Machine-learning estimates, not calculations

ML-predicted hybrid DFT (HSE06) predicts that a nearest-neighbor Be_Si–Al_Si pair in β-silicon nitride (P6_3/m) (remark: shallow levels aren't counted) has a transition level ε(2-/3-) measured from the VBM of 2.49 eV. estimated hybrid DFT (HSE06) gives B on Si's site next to K on Si's site in 4H-SiC (P63mc) (remark: shallow levels aren't counted) a transition level ε(2+/+) measured from the VBM of 0.17 eV. ML-hybrid DFT (HSE06) predicts that a nearest-neighbor V_O–Zr_Be pair in α-beryllium oxide (remark: shallow levels aren't counted) has a transition level ε(3-/4-) measured from the VBM of 9.38 eV. ML-hybrid DFT (HSE06) gives Lu on Zr's site next to Sr on Hf's site in HfZrO4 (Pc) (an ordered alloy) (remark: shallow levels aren't counted) a transition level ε(0/-) measured from the VBM of 0.88 eV. ML-estimated hybrid DFT (HSE06) gives Cl on As's site next to F on As's site in zinc-blende GaAs (F-43m) (remark: shallow levels aren't counted) a transition level ε(4+/2+) measured from the VBM of 0.04 eV. ML-hybrid DFT (HSE06) predicts that a nearest-neighbor V_P–Ti_In pair in zincblende indium phosphide (F-43m) (remark: shallow levels aren't counted) has a transition level ε(0/-) measured from the VBM of 1.16 eV. ML-predicted hybrid DFT (HSE06) gives a nearest-neighbor Mn_Zr–Mg_Zr pair in m-zirconia (remark: shallow levels aren't counted) a transition level ε(2+/+) measured from the VBM of 0.47 eV. estimated hybrid DFT (HSE06) gives a nearest-neighbor H_i–La_B pair in cubic boron arsenide (F-43m) (remark: shallow levels aren't counted) a transition level ε(+/-) measured from the VBM of 1 eV. ML-estimated hybrid DFT (HSE06) predicts that Al on Mo's site next to interstitial K in 2H-MoS2 (P63/mmc) (remark: shallow levels aren't counted) has a transition level ε(-/2-) measured from the VBM of 0.62 eV. ML-estimated hybrid DFT (HSE06) gives a nearest-neighbor Fe_i–Li_Zn pair in zincblende zinc selenide (F-43m) (remark: shallow levels aren't counted) a transition level ε(+/0) measured from the VBM of 0.93 eV. ML-hybrid DFT (HSE06) gives a nearest-neighbor Ti_La–Si_O pair in rhombohedral lanthanum aluminate (R-3c) (remark: shallow levels aren't counted) a transition level ε(-/2-) measured from the VBM of 3.96 eV. ML-estimated hybrid DFT (HSE06) gives a nearest-neighbor Nb_Ga–Mn_Ga pair in alpha-gallium nitride (remark: shallow levels aren't counted) a transition level ε(+/0) measured from the VBM of 2.45 eV.